# Properties predicted by machine learning for possibly hypothetical materials (not first-principles results)

Calculations on InBi3O6 in Pnma with ML-HSE yield an estimated energy band gap of 3.3 eV.

Calculations on Na2O8Se2Sn in R-3m with ML-DD-r2SCANH with spin-orbit coupling yield an estimated energy band gap of 5.7 eV.

Calculations on BiCl6FrMn in P312 with ML-HSE yield an estimated energy band gap of 4.6 eV.

Calculations on Al2O7Te2 in P-3m1 with ML-HSE yield an estimated energy band gap of 4.6 eV.

Calculations on Au3Ce3CrS5 in R-3m with ML-HSE yield an estimated energy band gap of 0.2 eV.

Calculations on As4Cs4Li2NiPt in P21 with ML-HSE yield an estimated energy band gap of 0.9 eV.

With ML-HSE, we obtain for Rb2NaPCl6 in Fm-3m an estimated energy band gap of 3.8 eV.

With ML-HSE, we obtain for Ge20H14As2O2 in P21/c an estimated energy band gap of 1.7 eV.

Calculations on Cs3La2O6Sb in C2/m with ML-HSE yield an estimated energy band gap of 3.2 eV.

With ML-HSE, we obtain for MoN5Ta2 in Cmcm an estimated energy band gap of 0.0 eV.

Calculations on Ge2Mn2Pd in P4/mbm with ML-HSE yield an estimated energy band gap of 0.0 eV.

Calculations on AlPbS4Sc in C2/m with ML-HSE yield an estimated energy band gap of 2.5 eV.

With ML-HSE, we obtain for Bi2Pb2Se5 in P-3m1 an estimated energy band gap of 0.8 eV.

With ML-HSE, we obtain for F6HgNiSr in P-31c an estimated energy band gap of 4.3 eV.

Calculations on O12Rb2TiU3 in R-3m with ML-HSE yield an estimated energy band gap of 3.7 eV.

With ML-HSE, we obtain for BiOPZn in R-3m an estimated energy band gap of 0.4 eV.

Calculations on Cl4Fr2I2Np in I4/mmm with ML-HSE yield an estimated energy band gap of 3.0 eV.

With ML-HSE, we obtain for BaBeO4Si in P31c an estimated energy band gap of 6.4 eV.

With ML-HSE, we obtain for Cs3NbS4 in Pnma an estimated energy band gap of 3.6 eV.

Calculations on NiSe6SnY2 in P-31m with ML-HSE yield an estimated energy band gap of 0.7 eV.

With ML-DD-r2SCANH with spin-orbit coupling, we obtain for CaO6Ti2Zn in P-1 an estimated energy band gap of 5.9 eV.

Calculations on C9H9Br3 in P-1 with ML-HSE06+D3 yield an estimated energy band gap of 4.5 eV.

Calculations on CsFHI in Pm with ML-HSE yield an estimated energy band gap of 5.1 eV.

Calculations on ordered Cs2Mg2.625Zn0.375Te4 in P-1 with ML-HSE yield an estimated energy band gap of 2.8 eV.

Calculations on AuCuS4V2 in P-3m1 with ML-HSE yield an estimated energy band gap of 0.7 eV.

Calculations on BaPt2Sn2Ta in Pmn21 with ML-HSE yield an estimated energy band gap of 0.0 eV.

With ML-HSE, we obtain for Ag2NiPtS4 in P2/m an estimated energy band gap of 0.8 eV.

Calculations on CoFeLi3S10Sn3 in P63 with ML-HSE yield an estimated energy band gap of 2.3 eV.

Calculations on ordered Cs0.5K0.5AsS2 in C2 with ML-HSE yield an estimated energy band gap of 2.7 eV.

Calculations on BiS5SnSr2 in Cmc21 with ML-HSE yield an estimated energy band gap of 0.0 eV.

With ML-HSE, we obtain for PtSiS in P213 an estimated energy band gap of 2.1 eV.

Calculations on Cd2Cl12Cu2Pt in P21/m with ML-HSE yield an estimated energy band gap of 2.4 eV.